Properties predicted by machine learning for possibly hypothetical materials (not simulated directly).

Mg2Sn2As3P (C2), lithium dopant on a magnesium site (LiMg) by ML-DFT-HSE06 (remark: further charges may be stable) → charge-state transition level (-/0) referenced to the VBM 0.03 eV
CsTbSrSe3 (Cmcm), Cs vacancy by ML-r²SCAN+rVV10 with HSE06 band edges (remark: further charges may be stable; 4f levels left out) → charge-state transition level (-/0) referenced to the VBM 0.31 eV
Fe7AlO12 (P-1), fluorine dopant on an oxygen site (FO) by ML-r²SCAN with HSE06 band edges (remark: further charges may be stable) → charge-state transition level (-/0) referenced to the VBM 3.11 eV
ZrO2 (zirconia) (P21/c), niobium dopant on a zirconium site (NbZr) by ML-DFT-r2SCAN (remark: further charges may be stable) → charge-state transition level (-/0) referenced to the VBM 4.29 eV
CdBeTe2 (I-42d), lithium dopant on a beryllium site (LiBe) by ML-r²SCAN+rVV10 with HSE06 band edges (remark: further charges may be stable) → charge-state transition level (-/0) referenced to the VBM 0.10 eV
Si8H8O2 (P21/c), H vacancy by ML-DFT-HSE06 (remark: further charges may be stable) → charge-state transition level (-/0) referenced to the VBM 2.45 eV
SnS (tin monosulfide) (Pnma), tin antisite on the sulfur site (SnS) by ML-DFT-HSE06 (remark: further charges may be stable) → charge-state transition level (-/0) referenced to the VBM 0.64 eV
Be12Te9SeS2 (P-4m2), tellurium antisite on the beryllium site (TeBe) by ML-r²SCAN with HSE06 band edges (remark: further charges may be stable) → charge-state transition level (-/0) referenced to the VBM 1.64 eV
K2Zn4Si2As5P (Cm), carbon dopant on a phosphorus site (CP) by ML-r²SCAN with HSE06 band edges (remark: further charges may be stable) → charge-state transition level (-/0) referenced to the VBM 0.03 eV
ordered Ga0.875Al0.125As (F-43m), manganese dopant on a gallium site (MnGa) by ML-r²SCAN with HSE06 band edges (remark: further charges may be stable) → charge-state transition level (-/0) referenced to the VBM 0.25 eV
Sr9Cu2Mg4O14 (C2/m), copper antisite on the magnesium site (CuMg) by ML-DFT-HSE06 (remark: further charges may be stable) → charge-state transition level (-/0) referenced to the VBM 2.18 eV
low-temperature Ru2Ge3, cobalt dopant on a germanium site (CoGe) by ML-r²SCAN with HSE06 band edges (remark: further charges may be stable) → charge-state transition level (-/0) referenced to the VBM 0.21 eV
Si2(CN2)N2 (Aea2), oxygen dopant on a nitrogen site (ON) by ML-DFT-HSE06 (remark: further charges may be stable) → charge-state transition level (-/0) referenced to the VBM 3.83 eV
LaSe2 (P21/c), As on Se's site by ML-DFT-HSE06 (remark: further charges may be stable) → charge-state transition level (-/0) referenced to the VBM 0.00 eV
Fr2MgH4 (I4/mmm), yttrium dopant on a magnesium site (YMg) by ML-r²SCAN with HSE06 band edges (remark: further charges may be stable) → charge-state transition level (-/0) referenced to the VBM 3.93 eV
GeS2 (P21/c), Al on Ge's site by ML-DFT-HSE06 (remark: further charges may be stable) → charge-state transition level (-/0) referenced to the VBM 0.71 eV